Machine-learned estimates follow: all values approximate what the named method would give, and none is a calculation or measurement. Some random noise has been added.

According to ML-estimated r2SCAN+rVV10, the relaxed adhesion energy (work per area to split the interface, minimized over which surface keeps the impurity) for a layer of Al(111) on a substrate of HfSi₂(101) with 1.1e15 atoms/cm² of phosphorus sandwiched between them (remark: this method has passed no lab check, and failed one on pairs that react) equals 1.55 J/m^2.
When the TiN(001)-on-NbB(010) interface carrying an amount of oxygen equivalent to 1/4 ML (remark: this method has passed no lab check, and failed one on pairs that react) is treated with ML-estimated r2SCAN+rVV10, the work of adhesion (energy per area to part the interface into relaxed surfaces, leaving the impurity where the energy is lower) is 1.8 J/m^2.
For the work of separation after relaxation of a film of Nb(110) on Si-terminated La₂SiO₅(010) with 12.9 nitrogen atoms per square nanometre at the interface (remark: this method failed a lab check: a work of adhesion's change between two substrates), ML-estimated r2SCAN+rVV10 yields about 1.5 J/m^2.
For the Sn(100)/C54-structured TiSi₂(001) interface with 1.1e15 atoms/cm² of chlorine (remark: not checked against measurements), the interfacial work of separation expected from ML-estimated r²SCAN is 0.2 J/m^2.
ML-estimated r2SCAN+rVV10 puts the relaxed separation work for TiB(210) covered first with boron at 0.56 monolayer coverage and then with Mg(0001) (remark: this method has passed no lab check, and failed one on pairs that react) at 2.4 J/m^2.
According to ML-estimated r²SCAN, the relaxed separation work for the In(101)-on-Nb-terminated Nb₂AlC(0001) interface carrying 8.0 atoms/nm² of boron (remark: not checked against measurements) equals about 2.1 J/m^2.
The table lists the ML-estimated r²SCAN relaxed interfacial work of separation for ZnAl₂O₄(001) covered first with sulfur at 3/4 monolayer coverage and then with Ir(111) (remark: not checked against measurements) as 0.14 J/m^2.
As for La₂O₃(0001) covered first with sulfur at an areal density of 13.3 nm^-2 and then with Sb(0001) (remark: this method failed a lab check: a work of adhesion's change between two substrates), the work of separation (relaxed separated slabs minus the joined interface, per unit area, with the impurity on its preferred side) with ML-estimated r2SCAN+rVV10 comes out at 0.3 J/m^2.
For an overlayer of TiN(001) on N-terminated Ta₂N(1̄21̄1) with 13.7 atoms/nm² of nitrogen at the buried interface (remark: this method has passed no lab check, and failed one on pairs that react), we find the ML-estimated r2SCAN+rVV10 relaxed interfacial work of separation to be 0.41 J/m^2.
Modelling an overlayer of TiAl(101) on TiSi-terminated Ti₅Si₃(0001) with boron at a coverage of 0.43 ML at the buried interface (remark: not checked against measurements) with ML-estimated r²SCAN, one finds that the interfacial work of separation (both surfaces relaxed, impurity retained by the one that binds it more strongly) is 3.7 J/m^2.
Our ML-estimated r²SCAN estimate of the relaxed film-substrate work of separation for the RuAl(110)/YB₂(101̄1) interface after the addition of nitrogen at 0.69 monolayer coverage (remark: not checked against measurements) is 1.8 J/m^2.
For a layer of In(101) on a substrate of Ti₅Si₃(101̄0) with carbon at a dose of 8.8e14 cm^-2 sandwiched between them (remark: this method has passed no lab check, and failed one on pairs that react), we find the ML-estimated r2SCAN+rVV10 separation energy per unit area (after relaxation, impurity kept on the side that minimizes the energy) to be 0.57 J/m^2.
Applied to the W(110)-on-TiN(110) interface carrying hydrogen at a dose of 7.3e14 cm^-2 (remark: this method has passed no lab check, and failed one on pairs that react), ML-estimated r2SCAN+rVV10 gives the work of adhesion (energy per area to part the interface into relaxed surfaces, leaving the impurity where the energy is lower) as 2.89 J/m^2.
ML-estimated r2SCAN+rVV10 | the TiN(001)/Ti-terminated TiB₂(0001) stack with 2.1 hydrogen atoms per square nanometre between the layers (remark: this method has passed no lab check, and failed one on pairs that react) | work of adhesion (energy per area to part the interface into relaxed surfaces, leaving the impurity where the energy is lower) | 2.9 J/m^2
For a layer of Ag(111) on a substrate of Ta-terminated tungsten carbide-structured TaN(101̄1) with titanium at a dose of 9.8e14 cm^-2 sandwiched between them (remark: this method has passed no lab check, and failed one on pairs that react), the ML-estimated r2SCAN+rVV10 relaxed work of separation (cost per unit area of detaching the film, with the impurity on the more favourable face) is 3.5 J/m^2.
The ML-estimated r²SCAN prediction for the relaxed separation energy per unit area of AgMg(110) on MoB₂(101̄4) with nitrogen at an areal density of 4.3 nm^-2 where the two meet (remark: not checked against measurements) is 2.62 J/m^2.
